Values estimated by a neural network for materials that may not exist (not first-principles results):

[ML-r²SCAN] Cr4MgPdS8 (space group F-43m): Debye temperature θ_D from the average phonon frequency = 462 K
[ML-r²SCAN+U+rVV10] KYMnI6 (space group P312): E(next same-spin CB) − E(lowest CB) = 0.03 eV